These calculated values have been blurred a little, so none is exact.

The approximate HSE06 data give the acceptor ionization energy (0/-1) for the Al–vacancy complex (Al_Hf–V_O) in HZO (Pc, long-range-ordered alloy) as about 4.3 eV.
For the (-1/-2) CTL above the VBM of a vacancy of Al next to a vacancy of O in rhombohedral LaAlO3 (R-3c), approximate HSE06 yields about 4.1 eV.
Approximate PBE0 puts the (-1/-3) CTL above the VBM for the H–O complex (H_i–O_i) in β-silicon nitride (remark: the host may rearrange around H_i–O_i(-1)) at about 5.3 eV.
Entry for the Hf–Mg complex (Hf_Ga–Mg_Ga) in monoclinic gallium oxide: approximate PBE0 (+1/0) CTL above the VBM = about 0.88 eV.
Next is a Hf-site vacancy in hafnium silicate (I4_1/amd) (remark: v_Hf(-4) may not be converged), where approximate PBE0 puts the (-2/-4) CTL above the VBM at about 2.29 eV.
Result for the vacancy–F complex (V_Ca–F_i) in fluorite calcium fluoride (remark: the host may rearrange around v_Ca–F_i(+1)), approximate r²SCAN level, (+1/0) CTL above the VBM: about 0.86 eV.
As for the Y–vacancy complex (Y_Hf–V_O) in monoclinic hafnium oxide (P2_1/c) (remark: at or just beyond a band edge in HSE06), the (-2/-3) CTL above the VBM with approximate HSE06 comes out at 5.57 eV.
For the (0/-2) CTL above the VBM of the O–Si complex (O_As–Si_As) in zinc blende gallium arsenide (F-43m) (remark: the host may rearrange around O_As–Si_As(-2)), approximate r²SCAN yields 1.33 eV.
System: the N–vacancy complex (N_O–V_O) in A-type lanthanum oxide (remark: a level of N_O–v_O may be missing); functional: approximate r²SCAN; (-2/-3) CTL above the VBM: 4.6 eV.
The approximate PBE0 result for the (+3/+2) CTL above the VBM of the Ti–H complex (Ti_Mg–H_i) in B1 magnesium oxide is 3.43 eV.
Approximate HSE06 puts the (+1/0) CTL above the VBM for the La–O complex (La_Al–O_i) in corundum (alumina) at about 1.01 eV.
In approximate HSE06, the (+1/0) CTL above the VBM associated with the N–Li complex (N_O–Li_i) in alpha-quartz silica is about 2.35 eV.
The value we adopt for the approximate r²SCAN (+1/0) CTL above the VBM of Ti on Si's site next to interstitial O in 4H-SiC (P63mc) is about 0.30 eV.
The short answer is that the approximate HSE06 (+1/0) CTL above the VBM for Cd on Ga's site next to S on N's site in wurtzite GaN (P63mc) is 0.00 eV.
For the P–Si complex (P_Si–Si_Hf) in hafnon (hafnium silicate) (remark: P_Si–Si_Hf(-4) may not be converged; the host may rearrange around P_Si–Si_Hf(-4)), approximate r²SCAN gives the (-1/-4) CTL above the VBM as 5.24 eV.
With approximate HSE06, the acceptor ionization energy (0/-1) for the Be–vacancy complex (Be_B–V_B) in h-boron nitride (remark: Be_B–v_B(0) can rearrange into a lower defect; Be_B–v_B(0) has rearranged away from the named sites; Be_B–v_B can rearrange into a lower defect) is 1.15 eV.
According to approximate HSE06, the (+1/0) CTL above the VBM for the Ca–vacancy complex (Ca_Y–V_Y) in cubic yttrium oxide (remark: the host may rearrange around Ca_Y–v_Y(+1); the host may rearrange around Ca_Y–v_Y(0)) equals about 1.1 eV.
We report the approximate r²SCAN (+1/0) CTL above the VBM for B on N's site next to interstitial H in h-BN (P63/mmc) as about 0.4 eV.
